triclinic BaCa9Cu4Te2O18 (space group P1) | ML-HSE06 | high-frequency dielectric constant ε∞: 3.94
hexagonal CsNaSi6As6 (space group P6_3/m) | ML-r2SCAN | high-frequency dielectric constant ε∞: 7.54